Machine-learning estimates, not calculations

When ZnGeP2(101) (I-42d) covered by ZrTe3(10-1) (P21/m) is calculated with ML-predicted r2SCAN+rVV10 (remark: this method failed a lab check: work of separation), the work of separation is 0.64 J/m².
When WSi2(110) (I4/mmm) covered by TmAu(110) (Pm-3m) is calculated with ML-predicted r2SCAN+rVV10, the work of separation is 3.01 J/m².
We ran ML-predicted r2SCAN+rVV10 on La2O3(110) (Ia-3) covered by CdS(110) (F-43m) and found that its work of separation is 1.2 J/m².
When SrPd2(111) (Fd-3m) covered by Ti2GaC(0001) (P63/mmc) is calculated with ML-predicted r2SCAN+rVV10, the work of separation is 2.57 J/m².
When SrGeTeO6(0001) (P312) covered by Ag(111) (Fm-3m) is calculated with ML-predicted r2SCAN+rVV10 (remark: this method failed a lab check: work of separation), the work of separation is 0.4 J/m².
We ran ML-predicted r2SCAN+rVV10 on P6/mmm YSi2(10-11) on P63/mcm Hf5Ge3(0001) and found that its work of separation is 2.79 J/m².
When CsHgF3(100) (Pm-3m) covered by CuSe2(101) (Pnnm) is calculated with ML-predicted r2SCAN+rVV10 (remark: this method failed a lab check: work of separation), the work of separation is 0.67 J/m².
When MoO2(100) (P42/mnm) covered by Ni(110) (Fm-3m) is calculated with ML-predicted r2SCAN+rVV10, the work of separation is 1.64 J/m².
We ran ML-predicted r2SCAN+rVV10 on SrCl2(111) (Fm-3m) covered by YPd3(111) (Pm-3m) (remark: this method failed a lab check: work of separation) and found that its work of separation is 0.6 J/m².
We ran ML-predicted r2SCAN+rVV10 on Pt(111) (Fm-3m) covered by TiSb2(112) (I4/mcm) and found that its work of separation is 3.26 J/m².
We ran ML-predicted r2SCAN+rVV10 on CuCl(110) (F-43m) covered by InN(10-10) (P63mc) and found that its work of separation is 0.93 J/m².
When P42/mnm RuO2(100) on P4/mbm V3B2(100) is calculated with ML-predicted r2SCAN+rVV10, the work of separation is 5.69 J/m².
When P-6m2 NbN(10-10) on R-3m Ba3As2O8(0001) is calculated with ML-predicted r2SCAN+rVV10 (remark: this method failed a lab check: work of separation), the work of separation is 0.47 J/m².
When CoAl2O4(100) (Fd-3m) covered by Co2FeAl(100) (Fm-3m) is calculated with ML-predicted r2SCAN+rVV10 (remark: this method failed a lab check: work of separation), the work of separation is 2.51 J/m².
We ran ML-predicted r2SCAN+rVV10 on P-6m2 MoP(10-10) on Cmcm TaB(111) and found that its work of separation is 3.54 J/m².
We ran ML-predicted r2SCAN+rVV10 on Cu2SiSe3(010) (Cc) covered by NbIr3(110) (Pm-3m) (remark: this method failed a lab check: work of separation) and found that its work of separation is 3.2 J/m².
We ran ML-predicted r2SCAN+rVV10 on Sn(101) (I41/amd) covered by NbB(111) (Cmcm) and found that its work of separation is 2.38 J/m².
When Zr-terminated SrZrO3(101) with a Re(0001) overlayer is calculated with ML-predicted r2SCAN+rVV10 (remark: this method failed a lab check: a work of adhesion's change between two substrates), the work of separation is 1.52 J/m².
We ran ML-predicted r2SCAN+rVV10 on HfZrO4(001) (P21) [ferroelectric hafnia (100)] covered by Ti3SiC2(0001) (P63/mmc) (remark: this method failed a lab check: work of separation) and found that its work of separation is 3.27 J/m².
We ran ML-predicted r2SCAN+rVV10 on GeSe(100) (Pnma) covered by MgS(100) (Fm-3m) and found that its work of separation is 0.38 J/m².
We ran ML-predicted r2SCAN+rVV10 on Fm-3m HoS(100) on Pm-3m YMg(100) and found that its work of separation is 1.81 J/m².
When CuAu(110) (P4/mmm) covered by AuSn(10-10) (P63/mmc) is calculated with ML-predicted r2SCAN+rVV10, the work of separation is 1.77 J/m².
We ran ML-predicted r2SCAN+rVV10 on BaGeO3(001) (P212121) covered by AgScO2(11-20) (R-3m) and found that its work of separation is 0.97 J/m².
We ran ML-predicted r2SCAN+rVV10 on Pb-terminated PbTiO3(100) with a La(111) overlayer (remark: this method failed a lab check: a work of adhesion's change between two substrates) and found that its work of separation is 1.42 J/m².